Rough figures, taken from calculations and perturbed at random

C [Fd-3m], Be on C's site next to interstitial H by approximate DFT-HSE06 -> acceptor level (0/-) above Ev 0.84 eV
IGZO [P2/m], Zn_Ga–Zn_Ga complex, ordered alloy phase by approximate DFT-HSE06 -> donor level (+/0) above Ev -0.57 eV
A-type lanthanum oxide, F_O–V_O complex by approximate DFT-HSE06 -> transition level (+/-) above Ev 4.88 eV
wurtzite beryllium oxide, B_Be–F_O complex by approximate DFT-HSE06 (remark: B_Be–F_O can rearrange into a lower defect) -> double donor level (2+/+) above Ev 5.29 eV
monoclinic gallium oxide, Be_Ga–C_O complex by approximate DFT-HSE06 -> transition level (+/-) above Ev 3.19 eV
B1 magnesium oxide, N_O–V_Mg complex by approximate DFT-HSE06 (remark: N_O–v_Mg(+5) may not be converged; N_O–v_Mg(+3) can rearrange into a lower defect; N_O–v_Mg can rearrange into a lower defect) -> transition level (5+/3+) above Ev 0.95 eV
m-hafnium oxide, Y_Hf–V_O complex by approximate DFT-HSE06 -> double acceptor level (-/2-) above Ev 6.06 eV
theta-alumina, V_Al–V_O complex by approximate DFT-HSE06 -> double acceptor level (-/2-) above Ev 4.93 eV
cubic boron nitride, C_B–S_N complex by approximate DFT-HSE06 (remark: C_B–S_N(0) can rearrange into a lower defect; C_B–S_N can rearrange into a lower defect) -> donor level (+/0) above Ev 4.43 eV
β-silicon nitride, Si_N–O_i complex by approximate DFT-HSE06 (remark: Si_N–O_i can rearrange into a lower defect) -> transition level (-/3-) above Ev 4.97 eV
diamond-cubic germanium, V_Ge–V_Ge complex by approximate DFT-HSE06 (remark: v_Ge–v_Ge(0) may not be converged) -> transition level (0/2-) above Ev -0.31 eV
HZO [Pc], Sr_Hf–Y_Hf complex, ordered alloy phase by approximate DFT-HSE06 (remark: the host may rearrange around Sr_Hf–Y_Hf(+1)) -> donor level (+/0) above Ev 0.54 eV
rutile germanium dioxide [P4_2/mnm], As_Ge–N_O complex by approximate DFT-HSE06 (remark: As_Ge–N_O(+4) has rearranged away from the named sites; As_Ge–N_O(+4) may not be converged) -> transition level (4+/+) above Ev 0 eV
α-quartz SiO2 [P3221], Al on Si's site next to a vacancy of O by approximate DFT-HSE06 -> transition level (+/-) above Ev 4.37 eV
hafnium silicate [I4_1/amd], N_O–P_Si complex by approximate DFT-HSE06 -> donor level (+/0) above Ev 1.38 eV
ZnTe [F-43m], N on Te's site next to a vacancy of Te by approximate DFT-HSE06 (remark: the host may rearrange around N_Te–v_Te(-1); N_Te–v_Te can rearrange into a lower defect) -> transition level (+/-) above Ev 1.24 eV
rutile titanium dioxide, Al_Ti–Nb_Ti complex by approximate DFT-HSE06 (remark: sensitive to the host's soft mode) -> acceptor level (0/-) above Ev 2.83 eV
cassiterite (tin dioxide), Sb_Sn–Ta_Sn complex by approximate DFT-HSE06 (remark: at or just beyond a band edge in HSE06) -> transition level (2+/0) above Ev 2.96 eV
rhombohedral LaAlO3 [R-3c], Sr on La's site by approximate DFT-HSE06 -> acceptor level (0/-) above Ev 0.28 eV
wurtzite gallium nitride, As_N–Fe_Ga complex by approximate DFT-HSE06 -> double donor level (2+/+) above Ev -0.48 eV
C-type scandium oxide, Si_Sc–V_O complex by approximate DFT-HSE06 -> triple donor level (3+/2+) above Ev 3.77 eV
zinc-blende InP [F-43m], O on P's site next to a vacancy of P by approximate DFT-HSE06 (remark: the host may rearrange around O_P–v_P(+2); at or just beyond a band edge in HSE06) -> transition level (4+/2+) above Ev -0.34 eV
4H-silicon carbide, As_Si–C_Si complex by approximate DFT-HSE06 (remark: at or just beyond a band edge in HSE06) -> transition level (+/-) above Ev 2.91 eV
ZB gallium arsenide, Mg_Ga–V_Ga complex by approximate DFT-HSE06 (remark: Mg_Ga–v_Ga(0) can rearrange into a lower defect; the host may rearrange around Mg_Ga–v_Ga(0); Mg_Ga–v_Ga can rearrange into a lower defect) -> transition level (0/2-) above Ev 0.32 eV